The ML-estimated energy gap of KBAs2O7 [P-1] is of order 5.1 eV.
Co4Y; ML-estimated melting point; 1542 kelvin
Hint: Bi2BaK7B15O30 has an ML-estimated atomic volume of 13.56 Å³/atom.
A: AlNdBa2O6 has an ML-estimated volume per atom of 14.52 Å³ per atom.